Machine-learning estimates, not calculations

{"compound": "HfO2", "space_group": "P21/c", "system": "Br migration by the vacancy mechanism, monoclinic, on O's site, paired with a vacancy of O, charge +1", "method": "estimated HSE06", "migration barrier [eV]": 3.09}
{"compound": "4H-SiC", "space_group": "P63mc", "system": "Bi on Si's site next to Hf on C's site", "method": "ML-HSE06", "association energy for Fermi level in the middle of the gap (positive means attraction) [eV]": 0.57}